Calculated results with some random noise added

We ran approximate HSE06 on a complex of an Al atom occupying a Si site and interstitial F in α-quartz SiO2 (remark: Al_Si–F_i(0) can rearrange into a lower defect; Al_Si–F_i can rearrange into a lower defect) and found that its transition level above valence band (+1/0) is 0.31 eV.

When the 1NN complex of W on the Hf sublattice with one La atom in place of a host Hf atom in m-HfO2 is calculated with approximate HSE06, the binding energy (positive if they attract) (La_Hf(-1) + W_Hf(0) → La_Hf–W_Hf(-1)) is 0.46 eV.

When Ta at a Zr site paired with interstitial O in monoclinic ZrO2 [P21/c] is calculated with approximate HSE06 (remark: Ta_Zr–O_i(-2) is lower with its parts further apart), the pair binding energy at total charge -2 is 0.52 eV.

When a nearest-neighbor pair of a S_P substitution and a Mg atom occupying an In site in ZB InP is calculated with approximate HSE06, the binding energy, neutral complex from neutral partners is 1.82 eV.

When C on N's site next to Mn on Ga's site in wurtzite GaN is calculated with approximate HSE06, the ε(+1/0) referenced to the valence band edge is 1.12 eV.

We ran approximate HSE06 on the N_O-N_O pair in hafnon, HfSiO4 and found that its energy of the +1/0 transition above the valence band top is 2.9 eV.

We ran approximate HSE06 on the nearest-neighbour configuration of S on the O sublattice and an interstitial Li atom in beta-Ga2O3 [C2/m] (remark: S_O–Li_i(+5) may not be converged) and found that its thermodynamic +5/+3 level above the valence band is 1.15 eV.

We ran approximate r2SCAN on diffusing B interstitials with charge +3 in orthorhombic YF3 and found that its migration barrier (along [0 1 0]) is 1.12 eV.

When a Sb_Ge substitution paired with a missing germanium atom in rutile GeO2 is calculated with approximate HSE06 (remark: the host may rearrange around Sb_Ge–v_Ge(+3); a lower state of Sb_Ge–v_Ge(+3) may be missing; the host may rearrange around Sb_Ge–v_Ge(+1)), the +3/+1 charge-state transition energy above the VBM is 0.12 eV.

When S on C's site next to interstitial H in 4H-SiC is calculated with approximate HSE06, the binding energy (positive if they attract) (S_C(+2) + H_i(-1) → S_C–H_i(+1)) is 1.49 eV.

We ran approximate HSE06 on carbon in place of one nitrogen atom in sinoite (Si2N2O) and found that its ε(+1/0) referenced to the valence band edge is 0.71 eV.

We ran approximate HSE06 on the F-on-O substitution next to one F atom in place of a host O atom in zircon, ZrSiO4 (remark: F_O–F_O(0) has rearranged away from the named sites; the host may rearrange around F_O–F_O(0); the host may rearrange around F_O–F_O(-1)) and found that its ε(0/-1) referenced to the valence band edge is 5.35 eV.

When a nearest-neighbor pair of titanium substituting for magnesium and sodium in place of one magnesium atom in MgO [Fm-3m] is calculated with approximate HSE06, the binding energy at E_F = the conduction band's bottom is -0.38 eV.

When the -1 state of Al on the Ca site paired with a Ca vacancy in CaF2 [Fm-3m] (fluorite-type) is calculated with approximate r2SCAN, the migration barrier (in all three dimensions) is 1.25 eV.

When Al on C's site next to N on C's site in diamond is calculated with approximate HSE06, the Fermi-level-dependent binding energy at mid-gap is 3.09 eV.

We ran approximate HSE06 on a nearest-neighbor pair of a V_Ga vacancy and Mg in place of one Ga atom in zinc-blende GaAs (remark: Mg_Ga–v_Ga can rearrange into a lower defect) and found that its thermodynamic -2/-3 level above the valence band is 0.99 eV.